Predictions of a model fitted to DFT for known or invented materials (not simulated directly)

HfMnTl₃Zn₁₇Pd₅ in R3m, (Hf_Mn + Mn_Hf) defect complex, charge: 0 by ML-r2SCAN => formation energy of a close antisite pair 0.0 eV